Mg6O5S in C2/m | ML-DFT (r2SCAN) | universal anisotropy 0.098